Rough figures, taken from calculations and perturbed at random

Crystal  Symmetry  System  Theory  Remark  Result
GaN  P63mc  Si migration by the interstitial mechanism, wurtzite, charge +4  approximate DFT-HSE06  In r2SCAN another form that isn't compact lies up to 0.1 eV below the one that the barrier counts from  migration barrier within the (0 0 1) plane 2.41 eV
zincblende GaAs  -  complex of carbon replacing arsenic and carbon replacing arsenic (CAs–CAs)  approximate DFT-HSE06  -  E_bind (neutral defects, energy cost of separating the pair) -0.54 eV
2H-MoS2  P63/mmc  P on S's site next to a vacancy of S  approximate DFT-HSE06  P_S–v_S(-2) has its parts in two layers  (-/2-) CTL above the VBM 0.64 eV
ordered Hf0.5Zr0.5O2  #7  complex of a missing zirconium atom and tungsten replacing hafnium (VZr–WHf), alloy with ordered site occupancy  approximate DFT-HSE06  v_Zr(0) can rearrange into a lower defect; the host may rearrange around v_Zr(0); v_Zr can rearrange into a lower defect; a level of W_Hf–v_Zr may be missing  E_bind (neutral defects, energy cost of separating the pair) 4.56 eV
rutile GeO2  -  germanium-vacancy-assisted migration of germanium-site strontium, -6 charge state  approximate DFT-HSE06  The guest and the vacancy have formal charges of one sign, so they may repel, and be kept together only by the definition  migration barrier height along [1 1 0] 2.53 eV
α-quartz SiO2  -  sodium interstitial migration, +1 charge state  approximate DFT-HSE06  -  migration barrier height along [0 0 1] 0.36 eV
periclase (MgO)  -  complex of sodium replacing magnesium and gallium replacing magnesium (NaMg–GaMg)  approximate DFT-HSE06  -  E_bind (neutral defects, energy cost of separating the pair) 5.84 eV
corundum (Al2O3)  -  complex of yttrium replacing aluminum and hafnium replacing aluminum (YAl–HfAl)  approximate DFT-HSE06  -  acceptor ionization energy (0/-) 7.27 eV
baddeleyite (ZrO2)  -  complex of lanthanum replacing zirconium and calcium replacing zirconium (LaZr–CaZr)  approximate DFT-HSE06  the host may rearrange around Ca_Zr–La_Zr(-1)  (-/3-) CTL above the VBM 1.69 eV
anatase TiO2  -  titanium-vacancy-assisted migration of titanium-site zirconium, -4 charge state  approximate DFT-HSE06  The r2SCAN search in 96 sites also met a path whose top is at only about 2.0 eV  migration barrier for 3D percolation 2.63 eV
InGaZnO4  P2/m  Al on Zn's site next to a vacancy of In, an ordered alloy  approximate DFT-HSE06  Al_Zn–v_In can rearrange into a lower defect  (-/2-) CTL above the VBM 1.22 eV
wurtzite AlN  P63mc  Zn on Al's site next to Zr on Al's site  approximate DFT-HSE06  -  E_bind ((Zn_{Al}-Zr_{Al}) (q = +1) formed from Zn_{Al} (q = 0) + Zr_{Al} (q = +1), energy cost of separating the pair) -0.04 eV
diamond cubic Si  -  complex of a substitutional gallium atom and a substitutional aluminum atom (GaSi–AlSi)  approximate DFT-HSE06  -  acceptor ionization energy (0/-) 0.69 eV
beta-SiC  -  complex of boron replacing silicon and boron replacing carbon (BSi–BC)  approximate DFT-HSE06  -  acceptor ionization energy (0/-) 1.51 eV
monoclinic HfO2  #14  complex of the hydrogen interstitial and carbon replacing oxygen (H_{i}–C_{O})  approximate DFT-HSE06  -  (3+/+) CTL above the VBM 3.25 eV
2H-WSe2  -  complex of a missing tungsten atom and niobium replacing tungsten (VW–NbW)  approximate DFT-HSE06  -  acceptor ionization energy (0/-) 0.04 eV
cubic In2O3  -  complex of zinc replacing indium and tungsten replacing indium (ZnIn–WIn)  approximate DFT-HSE06  -  E_bind (neutral defects, energy cost of separating the pair) 3.6 eV
hafnon (HfSiO4)  -  complex of titanium replacing hafnium and aluminum replacing silicon (TiHf–AlSi)  approximate DFT-HSE06  -  E_bind ((Al_{Si}-Ti_{Hf}) (q = -2) formed from Al_{Si} (q = -1) + Ti_{Hf} (q = -1), energy cost of separating the pair) -0.51 eV
h-BN  -  complex of aluminum replacing boron and aluminum replacing boron (AlB–AlB)  approximate DFT-HSE06  -  E_bind ((Al_{B}-Al_{B}) (q = +1) formed from Al_{B} (q = 0) + Al_{B} (q = 0) + h⁺, energy cost of separating the pair) 0.65 eV
rhombohedral LaAlO3  -  cobalt interstitial migration, +1 charge state  approximate DFT-HSE06  At the highest saddle the closed shell isn't the lowest electronic state; If the spin changes on the way, to 2 unpaired electrons, the barrier in r2SCAN could be as low as 1.99 eV; If the spin changes on the way, to 2 unpaired electrons, the barrier in HSE06 could be as low as 1.74 eV  migration barrier height along [1 2 -1] 2.62 eV
zincblende GaP  -  complex of silicon replacing gallium and oxygen replacing phosphorus (SiGa–OP)  approximate DFT-HSE06  -  E_bind ((O_{P}-Si_{Ga}) (q = 0) formed from O_{P} (q = -1) + Si_{Ga} (q = +1), energy cost of separating the pair) 1 eV
monoclinic Ga2O3  -  complex of zinc replacing gallium and nitrogen replacing oxygen (ZnGa–NO)  approximate DFT-HSE06  -  acceptor ionization energy (0/-) 2.32 eV
cuprite Cu2O  -  complex of a missing oxygen atom and nitrogen replacing oxygen (VO–NO)  approximate DFT-HSE06  -  E_bind (n-type limit, EF = Ec, energy cost of separating the pair) 0.19 eV
Si2N2O  Cmc21  N on O's site next to interstitial H  approximate DFT-HSE06  -  E_bind (EF = Ev + Eg/2, energy cost of separating the pair) 3.28 eV
2H-WS2  -  complex of a missing tungsten atom and oxygen replacing sulfur (VW–OS)  approximate DFT-HSE06  O_S–v_W(-3) may not be converged  (2-/3-) CTL above the VBM 1.43 eV
alpha-SnO  #129  complex of the hydrogen interstitial and the hydrogen interstitial (H_{i}–H_{i})  approximate DFT-HSE06  -  (2+/0) CTL above the VBM 0.62 eV
diamond-cubic Ge  #227  complex of a substitutional nitrogen atom and a substitutional bismuth atom (NGe–BiGe)  approximate DFT-HSE06  -  E_bind (p-type limit, EF = Ev, energy cost of separating the pair) 1.05 eV
C  Fd-3m  Be on C's site next to a vacancy of C  approximate DFT-HSE06  -  E_bind (p-type limit, EF = Ev, energy cost of separating the pair) 4.23 eV
bixbyite Sc2O3  -  complex of zirconium replacing scandium and nitrogen replacing oxygen (ZrSc–NO)  approximate DFT-HSE06  -  (2+/+) CTL below the CBM 4.12 eV
wurtzite ZnO  P63mc  Al on Zn's site next to Cu on Zn's site  approximate DFT-HSE06  -  (+/0) CTL above the VBM 1.95 eV
cubic CdTe  -  complex of chlorine replacing tellurium and chlorine replacing tellurium (ClTe–ClTe)  approximate DFT-HSE06  the host may rearrange around Cl_Te–Cl_Te(0)  E_bind (n-type limit, EF = Ec, energy cost of separating the pair) -0.22 eV